Estimated by a model fitted to DFT

| Crystal | Space group | Case | Functional | Result |
|---|---|---|---|---|
| zinc-blende InP | F-43m | Sb on In's site next to a vacancy of P | surrogate hybrid DFT (HSE06) | Eb for EF at the VBM (> 0 is attractive) -0.51 eV |
| 4H-silicon carbide | P6_3mc | defect pair of interstitial chromium and a nitrogen-on-silicon substitution | estimated hybrid DFT (HSE06) | Eb for (N(Si)–Cr(i))^{••} from N(Si)^{•} + Cr(i)^{•} (> 0 is attractive) 1.06 eV |